Output of a DFT surrogate for materials that may not exist:

formula & theory & interfacial energy per unit area (γ_int) [J/m2] \\
\hline
Nb3Pt on AlGaN2(0001) & ML-r2SCAN meta-GGA & 0.85 \\